Machine-learning estimates, not calculations

According to surrogate r2SCAN+rVV10, NbB (111) (Cmcm) grown on CaMg2Bi2 (10-11) (P-3m1) (remark: this method failed a lab check: work of separation) has a W_sep of 1.69 J m-2.
At the surrogate r2SCAN+rVV10 level, Fd-3m LiGa(100) on F-43m BP(100) (remark: this method failed a lab check: work of separation) shows a W_sep of 2.48 J m-2.
According to surrogate r2SCAN+rVV10, the B-terminated CuAl2-type Mo2B (001)–Hf (0001) interface (remark: this method has passed no lab check, and failed one on pairs that react) has a W_sep of 4.78 J m-2.
According to surrogate r2SCAN+rVV10, the Ti-terminated 211 MAX-type Ti2SC (0001)–Re (0001) interface (remark: this method has passed no lab check, and failed one on pairs that react) has a W_sep of 5.09 J m-2.
According to surrogate r2SCAN+rVV10, P6/mmm TiB2(0001) on P63/mmc LiNbO2(0001) (remark: this method failed a lab check: work of separation) has a W_sep of 1.76 J m-2.
According to surrogate r2SCAN+rVV10, Ti2C (110) (Fd-3m) grown on RuAl (110) (Pm-3m) has a W_sep of 4.18 J m-2.
According to surrogate r2SCAN+rVV10, Zr (0001) (P63/mmc) grown on LaRh2 (100) (Fd-3m) has a W_sep of 3.89 J m-2.
At the surrogate r2SCAN+rVV10 level, P-3m1 PtTe2(0001) on Fd-3m ZnAl2S4(111) (remark: this method failed a lab check: work of separation) shows a W_sep of 0.69 J m-2.